Within ML-r²SCAN+rVV10 with HSE06 band edges, the Co(0001)/PdS$_2$ monolayer contact (remark: this method failed a lab check) is found to have a Schottky barrier height for electrons of 0.76 eV.

Within ML-r²SCAN+rVV10 with HSE06 band edges, monolayer WSSe (S side down) on Co(10-10) (remark: this method failed a lab check) is found to have a Schottky barrier height for electrons of 0.56 eV.

monolayer PdS2 on Sb(01-12) was studied in ML-r²SCAN+rVV10 with HSE06 band edges (remark: this method failed a lab check), where its Schottky barrier height for electrons equals 0.48 eV.

the Pb(111)/ZrNCl monolayer contact was studied in ML-r²SCAN+rVV10 with HSE06 band edges (remark: this method failed a lab check), where its Schottky barrier height for electrons equals 0.14 eV.